Surrogate-model predictions

ML-r²SCAN+rVV10 predicts that F-43m ZnTe(110) on P21212 As2SO6(001) has a work of separation of 0.23 J/m².
ML-r²SCAN+rVV10 gives AlB2(10-12) on top of Mo3B2(201) a work of separation of 3.71 J/m².